GeF1.7Cl0.3 is known to have a room-temperature ML-estimated high-frequency dielectric constant of 3.5.